Predictions of a model fitted to DFT:

Compound	Space group	System	Theory	Remark	Result
RbO(011)/CaGeN2(110) junction	-	-	ML-r²SCAN+rVV10 with HSE06 band edges	-	ΔE_v (film relative to the substrate) 0.53 eV
monoclinic C6H2N6O2	P21/c	-	ML-r²SCAN+rVV10	-	effective mass of electrons 6.4 mₑ
(110) cubic Br6Cs2Ge surface	Fm-3m	from the bulk band edges	ML-HSE06	-	ionisation energy 7.23 eV
MnP-type NiSi(011)–Pd(111) interface	-	-	ML-r²SCAN+rVV10	this method failed a lab check	reversible work per unit area to separate the interface into two free surfaces 4.02 J m⁻²
rhombohedral MgN2Zr	R3m	-	ML-HSE06	-	estimated bandgap 2.36 eV
trirutile zinc tantalate	-	lithium on the zinc site	ML-r²SCAN with HSE06 band edges	further charges may be stable	acceptor level (0/−) above E_v 0.53 eV
tetragonal AlTiZn2	P4/mmm	-	ML-r²SCAN	-	heat of formation -0.35 eV per atom
(21-31) hexagonal Ag5La surface	P6/mmm	-	ML-r²SCAN	-	electron work function 3.65 eV
monoclinic Bi2O13P4	C2/c	carbon on the oxygen site, growth conditions most conducive to defect formation	ML-r²SCAN with HSE06 band edges	further charges may be stable	ΔH_f (E_F = E_VBM + E_g/2) 4.06 eV
Ba12P5N2	C2/m	-	ML-r²SCAN+rVV10	-	heat of formation -0.98 eV per atom
monoclinic C12H16Na2MgN12O16	C2/m	-	ML-r²SCAN+rVV10	-	effective mass of electrons 4.3 mₑ
Fm-3m Pt(100) on Pm-3m TiIr3(100)	-	-	ML-r²SCAN+rVV10	this method failed a lab check	work per unit area to separate the interface into two free surfaces 6.16 J m⁻²
triclinic Co(GeO)2(PO4)2·4H2O	P-1	-	ML-HSE06	-	ε_inf 2.61
orthorhombic CCaN2Si2	Cmc21	-	ML-HSE06	-	estimated bandgap 3.93 eV
trigonal AgBr6CsPt	P312	-	ML-r²SCAN+rVV10	-	hole effective mass m_p* 10.6 mₑ
X2 oxyorthosilicate-type Y2SiO5(−111)–AgMg(110) interface	-	-	ML-r²SCAN+rVV10 with HSE06 band edges	-	Schottky barrier to the conduction band 2.18 eV
rhombohedral Bi2Hf2N	R-3m	-	ML-r²SCAN	-	heat of formation -0.85 eV per atom
orthorhombic BiNa2S4Sb	Pna21	temperature: 300	ML-r²SCAN	-	average LTC at 300 K excluding isotope scattering, from r2SCAN Boltzmann transport calculations 0.75 W/(m K)
orthorhombic BaBeSe2	Pmc21	-	ML-r²SCAN and r²SCAN+rVV10	-	static ε_r 11.5
monoclinic BrCeCl4Na	C2/m	-	ML-r²SCAN+rVV10	-	heat of formation -2.13 eV per atom
amorphous AgGaTe (atomic ratio Ag:Ga:Te = 15:11:74)	-	-	ML-r²SCAN+rVV10	a learned potential made the glass	formation energy relative to the pure elements -0.02 eV per atom
monoclinic barium orthogermanate	P21/c	-	ML-r²SCAN	-	static ε_r 16.2
Cu7GaSi2	I4/mmm	-	ML-r²SCAN	-	heat of formation -0.04 eV per atom
amorphous Al43H29Si28 oxide	-	-	ML-r²SCAN	a learned potential made the glass	DC dielectric constant 5.87
amorphous CoFeB (atomic ratio Co:Fe:B = 38:20:42)	-	-	ML-r²SCAN	a learned potential made the glass	formation energy relative to the pure elements -0.04 eV per atom
In0.3125Al0.4375Ga0.25N–In0.25Al0.75N heterointerface, pseudomorphic on AlN(0001)	-	-	ML-HSE06 with spin–orbit coupling	this method failed a lab check	ΔE_v (first layer relative to the second layer) 0.29 eV
tetragonal lead titanium oxide	P4mm	temperature: 300	ML-r²SCAN	-	average LTC at 300 K excluding isotope scattering, from r2SCAN Boltzmann transport calculations 6.0 W/(m K)
orthorhombic NiS4Sc6	Cmcm	-	ML-r²SCAN	-	plasma energy 2.50 eV
GdGaO3	Pnma	(121) surface	ML-r²SCAN	-	ionisation energy 6.52 eV
monoclinic AgHg2InSe4	Cm	-	ML-r²SCAN	-	compression modulus 45.8 GPa
amorphous BC:H (43 at.% B, 53 at.% C and 4 at.% H, 2.197 g/cc)	-	-	ML-r²SCAN+rVV10	a learned potential made the glass	tensile modulus 258 GPa
InSbS3	Pnma	Mg on In's site	ML-r²SCAN+rVV10 with HSE06 band edges	further charges may be stable	acceptor level (0/−) above E_v 0.25 eV